Estimates, from a fitted model

Columns: ML-estimated formation enthalpy [eV/atom]; ML-estimated polycrystalline bulk modulus [gigapascals]; ML-estimated heat conductivity [W/(cm K)]; ML-estimated isotropic shear modulus [GPa]
EuCo₀.₂Rh₀.₈O₂.₉₆₈: -2.28 180 0.0421 63
CsGaH₄: -0.25 9.2 0.0177 5.2
ZnN₆: 0.52 19.2 0.0259 9.5
Zr₅Mg₃: -0.06 71 0.149 36.5
NSc₂: -1.49 123 0.250 67
ErBrO: -3.28 44.9 0.0373 27.4
BeGeH₂O₄: -1.93 59 0.065 40.2
IrMoO5: -1.40 54 0.0475 32.0
Ge3.8Ti0.2P2.65: -0.13 54 0.0358 39.3
CrNiO₂ [R3̄m]: -1.71 170 0.461 74
LaPBr₆: -1.32 16.0 0.0068 7.8
Zn₂TaAu₃: -0.19 159 0.214 42.5
Nb₉Fe₂Cu₁₂Ni₂: -0.05 181 0.217 72
Na₃Cu₂: 0.10 19.5 0.84 7.8
NiC: 0.16 222 0.325 94
ErOF: -4.23 145 0.053 74